{"compound": "rhombohedral BiInSe3", "space_group": "R3m", "system": "iron dopant on an indium site (Fe_In)", "method": "ML-r2SCAN+rVV10 with HSE06 band edges", "remark": "further charges may be stable", "transition level above valence band (0/-1) [eV]": 0.54}